formula & symmetry & method & widest phonon gap [cm-1] \\
\hline
Ni2TaIn & Fm-3m & ML-r2SCAN & 4 \\
Co2MnSn & Fm-3m & ML-r2SCAN & 6 \\